Throughout this document, values are a machine-learned model's estimates of what the named functional would produce, not calculations or measurements. Some random noise has been added.

We consider B at an interstitial site attached to a single N2V defect in Ge (remark: all defects neutral), for which the ML-HSE incremental interstitial binding energy is 4.2 eV.
The ML-HSE data give the binding energy (positive if they attract) (between neutral defects) for Pd_Hf–V_Hf in m-hafnium oxide as about 0.49 eV.
We consider a Ti interstitial paired with a C atom occupying a Cu lattice site in cuprite (Cu2O), for which the ML-HSE Eb (neutral pair from neutral constituents, positive if bound) is 2.1 eV.
Next is Bi on Se's site next to interstitial Ta in 2H-WSe2 (P63/mmc), where ML-HSE puts the complex binding energy for neutral pair from neutral constituents (energy released on pairing) at about 1.2 eV.
Evaluating the pair binding energy (neutral pair from neutral constituents, positive means attraction) for an Y atom occupying a Ge lattice site neighboring F at an interstitial site in zinc-blende GeSi (F-43m, No. 216, compositionally ordered alloy) with ML-HSE gives 2.12 eV.
Evaluating the interface segregation energy (lowest-energy interface site minus semiconductor bulk site) for Sb occupying one Si site at the Pt/Si (111) interface (remark: an idealized interface) with ML-r²SCAN gives -0.8 eV.
